Surrogate-model predictions for known or invented materials

| formula | method | valence band offset Ev(film) − Ev(substrate) [eV] |
|---|---|---|
| P-3m1 SnS2(0001) on P21/c LaTaO4(100) | ML-r2SCAN+rVV10 with HSE06 band edges | -0.5 |
| P21/m TiS3(001) on Fd-3m Mg2GeO4(110) | ML-r2SCAN+rVV10 with HSE06 band edges | 2.4 |